Please note that all values here are machine-learned estimates of the indicated method's results, not actual calculations or measurements. Some random noise has been added.

The value we adopt for the ML-r²SCAN relaxed work of separation of the Pb(001)/LiNbO3(11-20) (lithium niobate structure) interface after the addition of 2.4 atoms of oxygen per square nanometre (remark: not checked against measurements) is about 0.6 J/m².
For a system consisting of Sb(0001) bonded to CoSi2(110) (fluorite structure) with boron at an areal density of 7.5 nm^-2 in between (remark: not checked against measurements), the ML-r²SCAN work of separation (relaxed separated slabs minus the joined interface, per unit area, with the impurity on its preferred side) is 0.4 J/m².
For reference, the ML-r2SCAN+rVV10 relaxed separation work for a layer of AgMg(110) on a substrate of IrO2(100) (rutile structure) with a sheet density of 8.3e14 silicon atoms per cm² sandwiched between them (remark: this method has passed no lab check, and failed one on pairs that react) is about 2.5 J/m².
Our ML-r²SCAN estimate of the work of separation (relaxed separated slabs minus the joined interface, per unit area, with the impurity on its preferred side) for the interface between Ca(001) and ScB2(10-11) (aluminium diboride structure) containing 9.6 atoms/nm² of fluorine (remark: not checked against measurements) is 1.4 J/m².
Next is an overlayer of TiN(001) on V2C(110) (ζ-Fe2N structure) with carbon at a coverage of 1/2 ML at the buried interface (remark: not checked against measurements), where ML-r²SCAN puts the relaxed separation energy per unit area at about 0.9 J/m².
The ML-r²SCAN functional places the relaxed adhesion energy (work per area to split the interface, minimized over which surface keeps the impurity) for RuB2(210) (ruthenium diboride structure) covered first with 2.6 atoms/nm² of boron and then with RuAl(110) (remark: not checked against measurements) at 3.6 J/m².
What does ML-r2SCAN+rVV10 give for the work of separation after relaxation of Au(001) on Al-terminated Nb2AlC(0001) (211 MAX structure) with 12.0 atoms/nm² of oxygen trapped beneath the film (remark: this method has passed no lab check, and failed one on pairs that react)? 0.7 J/m².
Modelling Tl(0001)/B-terminated W2B(001) (CuAl2 structure) with carbon at a dose of 8.9e14 cm^-2 between film and substrate (remark: not checked against measurements) with ML-r²SCAN, one finds that the impurity-modified work of separation is 0.7 J/m².
